cubic ScYCu₄ (F4̄3m, cubic) by ML-r2SCAN => mean interband ε2 from 800 to 2500 nm 36.5
rhombohedral Y₈BiTe₄S₃ (R3̄m, rhombohedral) by ML-r2SCAN+rVV10 => highest plasma frequency 3.10 eV
hexagonal Al₃CuGa₃Ge₂ (P6̄2m, hexagonal) by ML-r2SCAN => interband ε2 (1 eV) 69
TlAt (P21) by ML-r2SCAN => volume 42.4 Å³/atom
cubic Sc₂ZnGa (Fm3̄m, cubic) by ML-r2SCAN => interband ε2 (0.5 eV) 7.7
hexagonal LiBa₂Cu (P6₃/mmc, hexagonal) by ML-r2SCAN => hydrostatic bulk modulus 10 GPa
I4/mcm Zr2Si(101) on R-3c NdAlO3(10-14) by ML-r2SCAN+rVV10 => shortest distance across 2.04 Å
cubic Rb₂GeCl₆ (Fm3̄m, cubic) by ML-r2SCAN with spin–orbit coupling => conduction spin splitting 0.0 meV
tetragonal RbCaSb (P4/nmm, tetragonal) by ML-r2SCAN+rVV10 => highest longitudinal phonon frequency at gamma 222 cm-1
tetragonal Fr₂SnS₃ (P4/mmm, tetragonal) by ML-r2SCAN+rVV10 and r2SCAN => mean longitudinal polar phonon 17.7 meV
orthorhombic AlMn(CO₃)₂ (Immm, orthorhombic) by ML-r2SCAN+U => distance to the next conduction band of its spin 0.17 eV
YRhZnGe2 (I-4m2) by ML-r2SCAN => reflectance (450 nm) 46.0 %
La2Pd2Al15 (R-3m) by ML-r2SCAN (remark: probably metallic, and in good metals electrons carry most of the heat) => minimum lattice thermal conductivity 1.02 W/(m K)
orthorhombic BaTiO₃ (010) on a tetragonal TeO₂ (101) substrate by ML-r2SCAN+rVV10 => interface dipole -0.40 eV
rhombohedral Sc₄RuCu₂Zn (R3̄m, rhombohedral) by ML-r2SCAN => elastic constant (C33) 173 GPa
monoclinic C₂₄H₂₆Br₂N₄O₁₂ (P2/c, monoclinic) by ML-r2SCAN+rVV10 => elastic constant (C33) 28 GPa
monoclinic Gd₃Au₇Sn₃ (P2/m, monoclinic) by ML-r2SCAN => wavelength (dip in reflectance) 482 nm
tetragonal RbNdTa₂O₇ (P4/mmm, tetragonal) by ML-r2SCAN shifted to the HSE06 gap => refractive index at 589 nm (across c) 1.95
MgIn3 (Pm-3m) by ML-r2SCAN => interband ε2 (1 eV) 72
monoclinic MgCd₃Cu₄Ge₈O₂₄ (P2₁/m, monoclinic) by ML-HSE06 => electronic polarisability 40.0 Å³ per formula unit
cubic PbS (111)/cubic SiGe (110) by ML-r2SCAN+rVV10 with HSE06 band edges => conduction offset (film less substrate) -0.60 eV
Nb2V3Mn (P63/mmc) by ML-r2SCAN => elastic constant (C13) 143 GPa
C2H6N2O (Cmm2) by ML-r2SCAN+rVV10 => hydrostatic bulk modulus 15 GPa
triclinic La₄FeCo₂NiO₁₂ (P1̄, triclinic) by ML-r2SCAN+U => highest phonon frequency 655 cm-1